Estimated by a model fitted to DFT

YSi(001) (Cmcm)/VRh3(110) (Pm-3m) interface by ML-estimated r2SCAN+rVV10 => interface separation energy 4.11 J/m²